Estimates from a network trained on simulations for known or invented materials (not first-principles results).

When CrFe4WO10 in P21/c is calculated with ML-r2SCAN+U and HSE06, the high-frequency dielectric constant ε$_∞$ is 6.1.
We ran ML-HSE06 + SOC on the interface of HgMgS (Hg content 18.75%) with InAlP (In content 62.5%) (substrate: In$_{0.625}$Ga$_{0.375}$As(001)) (remark: this method failed a lab check) and found that its valence band offset ΔE$_v$ (positive if lower in the second layer) is -1.2 eV.
When amorphous (GeO$_2$)$_{0.985}$(Y$_2$O$_3$)$_{0.015}$ is calculated with ML-r2SCAN (remark: a learned potential made the glass), the formation energy is -2.1 eV/atom.
When C$_{19}$H$_{20}$O in Cmc2$_1$ is calculated with ML-r2SCAN, the conduction-band effective mass is 6 m0.
When Ta3Sb on AlGaAs2(001) is calculated with ML-r2SCAN with HSE06 band edges (remark: this method failed a lab check), the electron barrier height is 0.9 eV.
When Pnma Sb2S3(100) on F-43m AlP(100) is calculated with ML-r2SCAN+rVV10 with HSE06 band edges, the valence band offset ΔE$_v$ (positive if lower in the substrate) is -0.1 eV.
We ran ML-r2SCAN on VCo$_{47}$Ga$_{16}$ in Fmm2 and found that its shear modulus is 77 GPa.
When a Tl$_2$Sn$_4$BiSb$_2$Se$_{10}$(103) slab in I-42m is calculated with ML-r2SCAN+rVV10, the specific surface energy is 0.3 J m-2.